Estimates, from a fitted model

For each compound: ML-estimated band gap [eV]; ML-estimated thermal conductivity κ [W/(m K)]
KErCdS$_{3}$: 3.23 1.65
cubic Cl$_{3}$CsK$_{0.0504}$Tl$_{0.7896}$ [Fm$\bar{3}$m]: 2.63 0.52
InSiAgS$_{4}$: 2.89 0.84
orthorhombic ordered GaSn$_{0.5}$Si$_{0.5}$S$_{3}$ [Fdd2]: 2.35 1.06
tetragonal InCuSe$_{1.8}$S$_{0.2}$ [I$\bar{4}$2d]: 0.98 2.99
orthorhombic TbSe$_{2}$O$_{8}$ [Pbca]: 4.52 2.18
Ir$_{6}$In$_{31.8}$Cs$_{0.2}$S$_{21}$: 1.49 1.67
Sc$_{2}$Re$_{2}$SO$_{10}$: 1.66 3.54
TlYV$_{0.1}$S$_{1.9}$: 1.64 1.04
GaIn$_{2}$BiSe$_{6}$: 1.45 0.57
RbBi$_{2.82}$As$_{0.18}$Se$_{5}$: 0.57 0.472
InGa4Sb5: 0.54 8.3
RbBZn$_{2}$O$_{3}$F$_{2}$: 6.07 2.41
CrO$_{2}$F$_{1.9}$I$_{0.1}$: 2.55 1.42
double perovskite barium holmium niobate: 3.81 3.04
Ba$_{3}$Dy$_{2}$As$_{4}$S$_{16}$: 2.49 0.93